The following values are all machine-learning estimates of the named functional's results, rather than calculations or measurements. Some random noise has been added.

For an interface holding S at 0.38 monolayer coverage between Rh (001) and ZrO2 (100) (polar orthorhombic hafnia structure) (remark: this method failed a lab check: a work of adhesion's change between two substrates), the interfacial work of separation at the ML-predicted r2SCAN+rVV10 level of theory is 0.57 J/m2.
The relaxed interfacial work of separation obtained with ML-predicted r2SCAN+rVV10 for a film of Pd (111) on PdCoO2 (01-12) (delafossite type) with 1.9 atoms/nm² of B at the interface (remark: this method has passed no lab check, and failed one on pairs that react) is 2.43 J/m2.
Applied to In (101) on TiSi-terminated Ti5Si3 (0001) (Mn5Si3 type) with an amount of Zr equivalent to 0.56 ML between them (remark: not checked against measurements), ML-predicted DFT (r2SCAN) gives the work of separation after relaxation as about 2.44 J/m2.
Question: For SnO2 (101) (rutile type) coated with CuAu (101), with C at a coverage of 0.85 ML at the boundary (remark: this method failed a lab check: a work of adhesion's change between two substrates), what is the relaxed separation work in ML-predicted r2SCAN+rVV10? Answer: about 0.7 J/m2.
Entry for an interface holding B impurities at 9.5e14 cm⁻² between NiAl (110) and YB2 (10-11) (aluminium diboride type) (remark: not checked against measurements): ML-predicted DFT (r2SCAN) relaxed work of adhesion = 2.32 J/m2.
If you need the relaxed work of separation for an overlayer of Pb (111) on Ti-terminated Ti2AlC (0001) (211 MAX type) with a sheet density of 1.1e15 Cl atoms per cm² at the buried interface (remark: not checked against measurements), ML-predicted DFT (r2SCAN) gives 0.01 J/m2.
System: the Pd (001)/Sr-terminated SrSnO3 (010) (orthorhombic perovskite type) boundary decorated with Mg at a dose of 1.2e15 cm^-2 (remark: not checked against measurements); functional: ML-predicted DFT (r2SCAN); relaxed adhesion energy (work per area to split the interface, minimized over which surface keeps the impurity): 1.05 J/m2.
This section concerns an interface holding F at 12.7 atoms per nm² between Zn (0001) and MoSi2 (110) (molybdenum disilicide type) (remark: not checked against measurements), whose relaxed separation energy per unit area in ML-predicted DFT (r2SCAN) is about 0.66 J/m2.
ML-predicted r2SCAN+rVV10 impurity-modified work of separation for an overlayer of Nb (110) on TiO2-terminated BaTiO3 (001) (cubic perovskite type) with 12.6 atoms/nm² of Cr at the buried interface (remark: this method failed a lab check: a work of adhesion's change between two substrates): 3.05 J/m2.
In this work, the separation energy per unit area (after relaxation, impurity kept on the side that minimizes the energy) for Sr (111) deposited over 9.8e14 atoms/cm² of F on TaN-terminated Ta2N (-12-11) (ε-Fe2N type) (remark: not checked against measurements) at the ML-predicted DFT (r2SCAN) level is 1.0 J/m2.
Question: For Cu (111)/Ta-terminated Ta2N (0001) (ε-Fe2N type) with O at 11.0 atoms per nm² between film and substrate (remark: not checked against measurements), what is the interfacial work of separation in ML-predicted DFT (r2SCAN)? Answer: about 0.3 J/m2.
For Au (001) on GeO2 (100) (rutile structure) with an amount of B equivalent to 1 ML between them (remark: this method failed a lab check: a work of adhesion's change between two substrates), ML-predicted r2SCAN+rVV10 gives the relaxed film-substrate work of separation as about 1.2 J/m2.
In this work, the relaxed work of separation (impurity left on the energetically preferred surface) for a film of Rh (111) on PtCoO2 (11-20) (delafossite type) with 10.4 Mg atoms per square nanometre at the interface (remark: this method has passed no lab check, and failed one on pairs that react) at the ML-predicted r2SCAN+rVV10 level is 3.3 J/m2.
If you need the relaxed film-substrate work of separation for Cd (0001) on HfO2 (110) (polar orthorhombic hafnia structure) with 1.2e15 atoms/cm² of C trapped beneath the film (remark: this method failed a lab check: a work of adhesion's change between two substrates), ML-predicted r2SCAN+rVV10 gives about 0.6 J/m2.
